Machine-learning estimates, not calculations

Within ML-predicted r²SCAN+rVV10, the tetragonal Ta2Si(101)/trigonal SrZn2P2(10-11) interface (remark: this method failed a lab check: work of separation) is found to have a work of separation per unit area of 1.88 J/m^2.
the CaF2-type NiSi2(111)/trigonal Se(10-10) interface was studied in ML-predicted r²SCAN+rVV10 (remark: this method failed a lab check: work of separation), where its work of separation per unit area equals 1.11 J/m^2.
the cubic InAs(110)/cubic Bi2Sn2O7(110) interface was studied in ML-predicted r²SCAN+rVV10, where its work of separation per unit area equals 0.63 J/m^2.
Within ML-predicted r²SCAN+rVV10, the tetragonal AgInS2(110)/cubic ScN(100) interface is found to have a work of separation per unit area of 0.65 J/m^2.
the hexagonal Mo2GaC(10-12)/W5Si3-type V5Si3(100) interface was studied in ML-predicted r²SCAN+rVV10, where its work of separation per unit area equals 4.16 J/m^2.
Within ML-predicted r²SCAN+rVV10, the cubic PbS(100)/rhombohedral RbHoO2(0001) interface is found to have a work of separation per unit area of 0.26 J/m^2.
Within ML-predicted r²SCAN+rVV10, the rhombohedral As(0001)/trigonal Ti2O(0001) interface is found to have a work of separation per unit area of 2.67 J/m^2.
Within ML-predicted r²SCAN+rVV10, the α-Co2Si(001)/trigonal SiO2(10-10) interface (remark: this method failed a lab check: work of separation) is found to have a work of separation per unit area of 2.25 J/m^2.
the MAX-phase Zr2InN(0001)/tetragonal Ta3B2(110) interface was studied in ML-predicted r²SCAN+rVV10, where its work of separation per unit area equals 4.93 J/m^2.
Within ML-predicted r²SCAN+rVV10, the rhombohedral PdCoO2(0001)/monoclinic Ta2O5(100) interface (remark: this method failed a lab check: work of separation) is found to have a work of separation per unit area of 2.23 J/m^2.
Within ML-predicted r²SCAN+rVV10, Na(110)/HfSi(111) (remark: this method has passed no lab check, and failed one on pairs that react) is found to have an interface separation energy of 1.12 J/m^2.
the CsCl-type YAg(110)/trigonal GeO2(10-11) interface was studied in ML-predicted r²SCAN+rVV10 (remark: this method failed a lab check: work of separation), where its work of separation per unit area equals 3.2 J/m^2.